Calculated results with some random noise added

A nearest-neighbor pair of a vacant oxygen site and substitutional lutetium on the hafnium sublattice in monoclinic HfO2 was studied in approximate HSE06 (remark: at or just beyond a band edge in HSE06), where its -2/-3 level, VBM-referenced equals 6.05 eV. A nearest-neighbor pair of a Li atom at an interstitial site and C at an O site in α-quartz SiO2 was studied in approximate HSE06, where its binding energy of the neutral pair equals 3.9 eV. The Zn_Ga substitutional defect and Cl on the O sublattice on neighbouring sites in β-Ga2O3 was studied in approximate HSE06, where its transition level above valence band (+2/+1) equals -0.02 eV. The F_i defect adjacent to one H atom in an interstitial position in silicon was studied in approximate HSE06 (remark: at or just beyond a band edge in HSE06), where its +2/0 ionization level above the VBM equals -0.24 eV. An extra, interstitial oxygen atom next to an oxygen atom at an interstitial site in α-Al2O3 [R-3c] was studied in approximate HSE06, where its fixed-charge binding energy (q = +2) equals 0.28 eV. Within approximate HSE06, palladium migration by the interstitial mechanism in ZrO2 [P21/c] (monoclinic, charge +2) is found to have a migration barrier (within the (1 0 0) plane) of 2.93 eV. The 1NN complex of a single Si atom replacing C with S substituting for C in 4H-SiC was studied in approximate HSE06, where its binding energy of the complex formed via S_C(+2) + Si_C(0) → S_C–Si_C(+2) equals 0.05 eV. A complex of Ga at an Al site and a vacancy on the Al site in wurtzite AlN was studied in approximate HSE06 (remark: Ga_Al–v_Al can rearrange into a lower defect; v_Al can rearrange into a lower defect), where its complex binding energy with E_F at the conduction band's bottom equals 0.06 eV.